Estimated by a model fitted to DFT

At the estimated r²SCAN+rVV10 level, a Ti(0001)/Mo3Ge(100) junction shows a work of separation of 5.12 J/m².
At the estimated r²SCAN+rVV10 level, a CrO2(100)/PdS(001) junction (remark: this method failed a lab check: work of separation) shows a work of separation of 0.91 J/m².
According to estimated r²SCAN+rVV10, a BaMoO3(100)/Ti2AlN(0001) junction has a work of separation of 3.91 J/m².
According to estimated r²SCAN+rVV10, an Ag(111)/Pt2Si(112) junction has a work of separation of 2.41 J/m².
At the estimated r²SCAN+rVV10 level, Fm-3m Pt(100) on Pnnm PtGe2(010) shows a work of separation of 3.66 J/m².
At the estimated r²SCAN+rVV10 level, P4/mmm CoPt(001) on Cmcm Pd3Te2(110) shows a work of separation of 2.9 J/m².
According to estimated r²SCAN+rVV10, a NdMg2(110)/TiTc(110) junction has a work of separation of 2.92 J/m².
According to estimated r²SCAN+rVV10, an Ag2GeS3(100)/Y2GeO5(10-1) junction has a work of separation of 0.69 J/m².